## 1L-HfSe2/MoSi2(110)
ML-r2SCAN+rVV10 with HSE06 band edges results
remark: this method failed a lab check
n-type Schottky barrier: 0.22 eV